Surrogate-model predictions

| formula | theory | W_sep [J m⁻²] |
|---|---|---|
| ZrRh3(100) [Pm-3m] on top of NbN(10-10) [P-6m2] | surrogate r²SCAN+rVV10 | 3.35 |